Estimates for ideal, clean interfaces

With ML-predicted r2SCAN+rVV10, we obtain for Mg(0001) on TaN-ended Ta2N(11−21) (ε-Fe2N structure) (remark: this method has passed no lab check, and failed one on pairs that react) a work of separation of 2.54 J/m².